ML-r2SCAN+rVV10 gives As₂LaMg₂ in P-3m1 a shear modulus of 42.3 GPa.
ML-r2SCAN+rVV10 with HSE06 band edges predicts that the ZrTe₃(10-1) (P2₁/m)/GaF₃(01-12) (R-3c) contact (remark: this method failed a lab check) has an electron barrier of 0.54 eV.
ML-r2SCAN meta-GGA gives GaMnPd (10-12) in P6₃/mmc an adsorption energy of O by r2SCAN of -0.48 eV.
ML-r2SCAN+rVV10 with HSE06 band edges gives Zn₃P₂(101) (P4₂/nmc) on top of GaAs(110) (F-43m), coincidence cell 2 a valence offset (film less substrate) of 0.10 eV.
ML-HSE06 hybrid DFT predicts that As2S3 in C2/m has an estimated band gap of 1.52 eV.
ML-r2SCAN+rVV10 gives Pm-3m MgAg(110) on P4/mmm Ca3BN3(110) (remark: this method failed a lab check) a work of separation of 0.98 J/m².
ML-r2SCAN+rVV10 predicts that amorphous BiTaSe (atomic ratio Bi:Ta:Se = 28:27:45) (remark: a learned potential made the glass) has a Young's modulus of 40.0 GPa.
an ML model of a dielectric-dependent hybrid + spin-orbit coupling predicts that β-Al0.75Ga1.25O3/β-Al0.5In0.25Ga1.25O3 on β-AlGaO3(010) (remark: this method failed a lab check) has a hole barrier from the first layer into the second of -0.13 eV.
ML-HSE06 + spin-orbit coupling gives an AlAs₀.₄₃₇₅Sb₀.₅₆₂₅/AlAs heterostructure on a (001) InP substrate (remark: this method failed a lab check) a hole barrier from the first layer into the second of 0.48 eV.
ML-r2SCAN meta-GGA gives a RuLa/SiO₂ gate stack (remark: a learned potential made the glass) a unrelaxed work of separation of 1.85 J/m².
ML-r2SCAN and r2SCAN+rVV10 gives Cd4SbP3 in Pc a static permittivity of 27.0.
ML-r2SCAN with HSE06 band edges predicts that NiP on a Ge(001) substrate (remark: this method failed a lab check) has an electron barrier of 0.59 eV.